Output of a DFT surrogate for real and hypothetical materials (not calculations)

[ML-r²SCAN+rVV10 with HSE06 band edges] FeSe2(101) covered by BaMg2Sb2(10-11): valence-band edge of the film above that of the substrate = 0.6 eV
[ML-HSE06] Ca2MgAl2Si3O12(001) slab (space group P-1), from the bulk band edges: ionization potential (IP) = 8.0 eV
[ML-r2SCAN] YGa3Cu2 (space group Cmce): ρ(300 K) = 20 uOhm cm
[ML-r²SCAN with HSE06 band edges] wurtz-stannite Ag2ZnSiS4, aluminum-on-silicon substitution (Al_Si), in the growth that favours it most (remark: further charges may be stable): defect formation energy with EF halfway between the VBM and CBM = -0.1 eV
[ML-r2SCAN] melt-quenched amorphous MgO-Al2O3-SiO2 (21.2 mol% SiO2 and 17.6 mol% Al2O3, balance MgO) (remark: a learned potential made the glass): formation energy = -3.0 eV atom⁻¹
[ML-HSE06] CaZn2WN4 (space group Pmn21), interstitial Li (remark: further charges may be stable): (+/0) thermodynamic transition level above the valence band edge = 3.3 eV
[ML-r2SCAN] Cs3GdF6 (space group I4/m): conduction-band effective mass = 0.5 m₀
[ML-r²SCAN+rVV10 with HSE06 band edges] I41/amd TiO2(112) on Cmce LaOS(201): valence-band edge of the film above that of the substrate = -2.9 eV